A fitted model's guesses for known or invented materials.

When triclinic Sc$_{2}$Ti$_{3}$Al$_{4}$Pt$_{3}$O$_{18}$ (P$\bar{1}$) (at 300 K) is calculated with ML-r²SCAN+U, the isotope-pure lattice thermal conductivity (LTC) is 7.2 W m-1 K-1.
We ran ML-DFT (r2SCAN) on triclinic Np$_{2}$SiO$_{6}$ (P$\bar{1}$) (temperature: 300) and found that its mean κ$_{lat}$ at 300 K with no phonon–isotope scattering (r2SCAN phonon BTE) is 4.6 W m-1 K-1.